ML-r²SCAN+rVV10 with HSE06 band edges gives the Zr-terminated SrZrO<sub>3</sub>(101)/Hf(0001) interface an n-type Schottky barrier height of 1.12 eV.

ML-r²SCAN+rVV10 with HSE06 band edges gives Ta(110) on MgF2(101) (rutile structure) an n-type Schottky barrier height of 2.82 eV.

ML-r²SCAN+rVV10 with HSE06 band edges predicts that the MgWO<sub>4</sub>(010)/Au(111) interface has an n-type Schottky barrier height of 1.75 eV.

ML-r²SCAN+rVV10 with HSE06 band edges predicts that Re(0001) on CaF2(110) (fluorite structure) has an n-type Schottky barrier height of 4.12 eV.

ML-r²SCAN+rVV10 with HSE06 band edges predicts that the Li-terminated LiAlO<sub>2</sub>(101)/Li(110) interface has an n-type Schottky barrier height of 1.06 eV.

ML-r²SCAN+rVV10 with HSE06 band edges gives the La-terminated La<sub>2</sub>SiO<sub>5</sub>(010)/Tl(0001) interface an n-type Schottky barrier height of 2.23 eV.

ML-r²SCAN+rVV10 with HSE06 band edges gives Os(0001) on BeO(10−10) (wurtzite structure) an n-type Schottky barrier height of 5.64 eV.

ML-r²SCAN+rVV10 with HSE06 band edges gives the SrMoO<sub>4</sub>(001)/Os(0001) interface an n-type Schottky barrier height of 1.17 eV.